Rough figures, taken from calculations and perturbed at random

We ran approximate HSE06 on Si on Hf's site next to Ta on Hf's site in o-HfO2 (space group Pca21) and found that its binding energy of the complex formed via Si_Hf(0) + Ta_Hf(+1) → Si_Hf–Ta_Hf(+1) is 0.26 eV.